At the ML-r2SCAN+rVV10 level, rhombohedral As₂Sn₂Sr in R3̄m (remark: without LO-TO splitting) shows a highest zone-center phonon frequency of 185 cm⁻¹. At the ML-r²SCAN level, Fe(IO3)2 in P21 (remark: without LO-TO splitting) shows a highest zone-center phonon frequency of 779 cm⁻¹. At the ML-r²SCAN level, orthorhombic CsInMgS₃ in Cmcm (remark: without LO-TO splitting) shows a highest zone-center phonon frequency of 387 cm⁻¹. According to ML-r2SCANh, rhombohedral B₂CoGaO₆ in R3̄ (remark: without LO-TO splitting) has a highest zone-center phonon frequency of 1285 cm⁻¹.